# Neural-network predictions for materials that may not exist

| compound | symmetry | functional | hole effective mass [m₀] |
|---|---|---|---|
| Mg4B6O12Se | I-43m | ML-DFT (r2SCAN) | 8.0 |
| Cs2SeCl4 | I4/mmm | ML-r²SCAN+rVV10 | 16.4 |
| Ag2NiInF7 | Imma | ML-r²SCAN+U | 16.5 |
| zirconyl nitrate | Pbcn | ML-r²SCAN+rVV10 | 7.2 |
| RbIn(CO3)2 | C2/c | ML-DFT (r2SCAN) | 5.6 |
| CsAuSiS4 | P21/c | ML-r²SCAN+rVV10 | 2.64 |
| Zn2ZrO4 | Pnma | ML-DFT (r2SCAN) | 2.23 |
| Zr3OS5 | Cm | ML-DFT (r2SCAN) | 0.97 |